Mg$_{5}$SrTe$_{6}$ (No. 12) by ML-r2SCAN+rVV10 (remark: without LO-TO splitting) => highest Γ-point phonon frequency 245 1/cm